Surrogate-model predictions

Q: What does surrogate DFT-HSE06 give for a Cd–Zn defect pair (CdIn–ZnIn) in cubic In2O3?
A: The pair binding energy (isolated defects minus complex) for Fermi energy at the conduction band edge is -0.33 eV.

Q: What does estimated DFT-HSE06 give for a Cd–Zn defect pair (CdGa–ZnGa) in zinc-blende GaAs?
A: The pair binding energy (isolated defects minus complex) for Fermi energy at the conduction band edge is -0.3 eV.

Task: estimate the surrogate DFT-HSE06 result for a B–vacancy defect pair (BZr–VO) in m-ZrO2.
Answer: pair binding energy (isolated defects minus complex) for B_Zr^-1 + V_O^-1 → (B_Zr-V_O)^-2 0.7 eV

Q: What does surrogate DFT-HSE06 give for Al on La's site next to Te on O's site in hexagonal La2O3 (P-3m1)?
A: The pair binding energy (isolated defects minus complex) for Al_La^0 + Te_O^0 → (Al_La-Te_O)^0 is 1.29 eV.

Q: What does ML-predicted DFT-HSE06 give for an In–Mo defect pair (InAl–MoAl) in wurtzite AlN?
A: The pair binding energy (isolated defects minus complex) for neutral pair from neutral constituents is 0.04 eV.

Q: What does ML-DFT-HSE06 give for Li on Mo's site next to interstitial Na in 2H-MoS2 (P63/mmc)?
A: The pair binding energy (isolated defects minus complex) for neutral pair from neutral constituents is 2.06 eV.

Q: What does surrogate DFT-HSE06 give for an In–K defect pair (InZr–KZr) in zircon (ZrSiO4)?
A: The pair binding energy (isolated defects minus complex) for In_Zr^-1 + K_Zr^-2 → (In_Zr-K_Zr)^-3 is -0.27 eV.

Q: What does surrogate DFT-HSE06 give for Cl on P's site next to interstitial H in zinc-blende GaP (F-43m)?
A: The pair binding energy (isolated defects minus complex) for neutral pair from neutral constituents is 1.88 eV.

Task: estimate the ML-estimated DFT-HSE06 result for Fe on Ga's site next to interstitial Cu in wurtzite GaN (P63mc).
Answer: pair binding energy (isolated defects minus complex) for Fe_Ga^-1 + Cu_i^+1 → (Fe_Ga-Cu_i)^0 1.2 eV

Task: estimate the ML-estimated DFT-HSE06 result for a P–Ti defect pair (PZn–TiZn) in wurtzite ZnO (P63mc).
Answer: pair binding energy (isolated defects minus complex) for Fermi energy at mid-gap -1.67 eV

Q: What does ML-DFT-HSE06 give for a Bi–C defect pair (Bi_Si–C_i) in 4H-SiC?
A: The pair binding energy (isolated defects minus complex) for neutral pair from neutral constituents is 0.94 eV.

Task: estimate the ML-estimated DFT-HSE06 result for a C–F defect pair (C_B–F_i) in hexagonal BN.
Answer: pair binding energy (isolated defects minus complex) for neutral pair from neutral constituents 4.46 eV

Q: What does ML-DFT-HSE06 give for Fe on Zn's site next to Li on Zn's site in InGaZnO4 (P2/m) (an ordered alloy)?
A: The pair binding energy (isolated defects minus complex) for Fermi energy at mid-gap is 0.48 eV.

Task: estimate the ML-estimated DFT-HSE06 result for a Ba–O defect pair (Ba_Hf–O_i) in monoclinic HfO2 (P21/c).
Answer: pair binding energy (isolated defects minus complex) for Ba_Hf^-2 + O_i^0 → (Ba_Hf-O_i)^-2 0.97 eV

Q: What does surrogate DFT-HSE06 give for a Ca–Mo defect pair (CaSn–MoSn) in rutile SnO2?
A: The pair binding energy (isolated defects minus complex) for Fermi energy at mid-gap is 2.2 eV.

Q: What does ML-predicted DFT-HSE06 give for a B–P defect pair (BSi–PSi) in zinc-blende Si0.5Ge0.5 (ordered alloy phase)?
A: The pair binding energy (isolated defects minus complex) for neutral pair from neutral constituents is 1.38 eV.